Rough figures, taken from calculations and perturbed at random

formula	system	method	remark	0/-1 ionization level above the VBM [eV]
monoclinic HfO2	nearest-neighbor pair of Mg substituting for Hf and Lu replacing a Hf atom	approximate HSE06	the host may rearrange around Lu_Hf–Mg_Hf(0); the host may rearrange around Lu_Hf–Mg_Hf(-1)	1.26